Neural-network predictions.

ML-r²SCAN+rVV10 run on SrPb4SeS4 (I4/m) finished: average electron effective mass = 0.246 mₑ